These calculated values have been blurred a little, so none is exact

monoclinic indium gallium zinc oxide [P2/m], Sn–O defect pair (Sn_In–O_i), an ordered alloy by approximate HSE06 hybrid DFT (remark: Sn_In–O_i(-1) is lower with its parts further apart) => pairing energy for (Sn_In–O_i)^- from Sn_In^+ + O_i^2- (positive = bound) 0.44 eV